Machine-learning estimates, not calculations

According to ML-predicted HSE06, the Ag_Zn-As_O complex in ZnO (remark: shallow levels aren't counted) has a charge-state transition level (4+/2+) referenced to the VBM of 0.47 eV.
According to ML-HSE06, the Ag_C-O_C complex in 4H-SiC (#186) (remark: shallow levels aren't counted) has an acceptor ionization energy (0/-) of 1.89 eV.
At the ML-predicted HSE06 level, the B_Ga-Cu_Ga complex in GaN (remark: shallow levels aren't counted) shows a charge-state transition level (+/0) referenced to the VBM of 0.12 eV.
At the ML-predicted HSE06 level, the Mo_In-Mo_In complex in c-In₂O₃ (remark: shallow levels aren't counted) shows a charge-state transition level (5+/4+) referenced to the VBM of 0.84 eV.
According to ML-HSE06, Mg on Sc's site next to Se on O's site in cubic Sc2O3 (Ia-3) (remark: shallow levels aren't counted) has a charge-state transition level (+/-) referenced to the VBM of 2.07 eV.
At the surrogate HSE06 level, In on Ge's site next to Lu on Ge's site in diamond-cubic Ge (Fd-3m) (remark: shallow levels aren't counted) shows a charge-state transition level (+/0) referenced to the VBM of 0 eV.
At the ML-estimated HSE06 level, Zn on Cu's site next to interstitial vanadium (V, which isn't a vacancy) in Cu2O (Pn-3m) (remark: shallow levels aren't counted) shows a charge-state transition level (3+/2+) referenced to the VBM of 0.19 eV.
At the ML-HSE06 level, the Cl_O-Hᵢ complex in MgO (remark: shallow levels aren't counted) shows a charge-state transition level (2+/0) referenced to the VBM of 4.4 eV.
At the ML-predicted HSE06 level, the Te_Si-Naᵢ complex in Si (remark: shallow levels aren't counted) shows a charge-state transition level (3+/2+) referenced to the VBM of 0.23 eV.
According to ML-estimated HSE06, Fe on Al's site next to Mg on Al's site in wurtzite AlN (P63mc) (remark: shallow levels aren't counted) has a charge-state transition level (+/0) referenced to the VBM of 0.17 eV.
At the ML-predicted HSE06 level, the Ta_Zn-Liᵢ complex in ZnGaInO₄ (#10) (atomically ordered alloy) (remark: shallow levels aren't counted) shows a charge-state transition level (4+/3+) referenced to the VBM of 2.09 eV.
At the ML-predicted HSE06 level, the Mo_Ga-Si_Ga complex in GaAs (remark: shallow levels aren't counted) shows a charge-state transition level (2+/+) referenced to the VBM of 0.48 eV.
According to ML-HSE06, interstitial Ni next to interstitial vanadium (V, which isn't a vacancy) in monoclinic HfO2 (P21/c) (remark: shallow levels aren't counted) has a charge-state transition level (2+/+) referenced to the VBM of 3.09 eV.
According to surrogate HSE06, B on Hf's site next to Sc on Hf's site in HfZrO4 (Pc) (an ordered alloy) (remark: shallow levels aren't counted) has a charge-state transition level (3-/4-) referenced to the VBM of 5.37 eV.
At the ML-HSE06 level, the Al_Y-Coᵢ complex in cubic Y₂O₃ (#206) (remark: shallow levels aren't counted) shows a charge-state transition level (3+/2+) referenced to the VBM of 0.99 eV.
At the estimated HSE06 level, As on Si's site next to Mg on Si's site in beta-Si3N4 (P63/m) (remark: shallow levels aren't counted) shows a charge-state transition level (+/0) referenced to the VBM of 0.16 eV.
According to ML-estimated HSE06, the Hᵢ-Kᵢ complex in A-La₂O₃ (remark: shallow levels aren't counted) has a charge-state transition level (2+/0) referenced to the VBM of 3.21 eV.
At the surrogate HSE06 level, the In_Si-Sr_Si complex in zircon-type HfSiO₄ (remark: shallow levels aren't counted) shows a charge-state transition level (+/0) referenced to the VBM of 0.93 eV.
According to ML-HSE06, the Si_Zr-W_Zr complex in monoclinic ZrO₂ (remark: shallow levels aren't counted) has a charge-state transition level (3+/2+) referenced to the VBM of 0.34 eV.
At the ML-predicted HSE06 level, the Br_P-N_P complex in GaP (remark: shallow levels aren't counted) shows a charge-state transition level (2+/+) referenced to the VBM of 1.47 eV.
At the ML-predicted HSE06 level, the Nb_C-Hᵢ complex in diamond (C) (remark: shallow levels aren't counted) shows an acceptor ionization energy (0/-) of 5.08 eV.
At the surrogate HSE06 level, the Cuᵢ-Liᵢ complex in beta-Ga₂O₃ (#12) (remark: shallow levels aren't counted) shows a charge-state transition level (2+/0) referenced to the VBM of 3.66 eV.
According to ML-predicted HSE06, the La_Zn-Cᵢ complex in ZnTe (remark: shallow levels aren't counted) has an acceptor ionization energy (0/-) of 1.16 eV.
According to surrogate HSE06, I on Ge's site next to a vacancy of Ge in zinc-blende SiGe (F-43m) (an ordered alloy) (remark: shallow levels aren't counted) has a charge-state transition level (+/0) referenced to the VBM of 0.55 eV.
According to estimated HSE06, the Mo_Zn-Znᵢ complex in ZnSe (remark: shallow levels aren't counted) has a charge-state transition level (+/0) referenced to the VBM of 1.99 eV.
At the surrogate HSE06 level, Al on Sn's site next to interstitial Ni in rutile SnO2 (P42/mnm) (remark: shallow levels aren't counted) shows a charge-state transition level (2+/+) referenced to the VBM of 0.56 eV.
According to surrogate HSE06, C on Al's site next to S on O's site in alpha-Al2O3 (R-3c) (remark: shallow levels aren't counted) has a charge-state transition level (-/2-) referenced to the VBM of 6.13 eV.
According to estimated HSE06, the Re_Mo-Si_Mo complex in molybdenite (MoS₂) (#194) (remark: shallow levels aren't counted) has an acceptor ionization energy (0/-) of 0.34 eV.
According to estimated HSE06, the Be_Ti-Cuᵢ complex in antiferrodistortive TiSrO₃ (remark: shallow levels aren't counted) has an acceptor ionization energy (0/-) of 1.97 eV.
At the surrogate HSE06 level, the Zr_La-Niᵢ complex in rhombohedral AlLaO₃ (remark: shallow levels aren't counted) shows a charge-state transition level (2+/+) referenced to the VBM of 3.29 eV.
At the estimated HSE06 level, the W_Cd-V_Te complex in CdTe (remark: shallow levels aren't counted) shows a charge-state transition level (3+/2+) referenced to the VBM of 0.29 eV.
According to ML-predicted HSE06, the B_Si-Sr_Si complex in alpha-quartz SiO₂ (#154) (remark: shallow levels aren't counted) has a charge-state transition level (2-/3-) referenced to the VBM of 5.01 eV.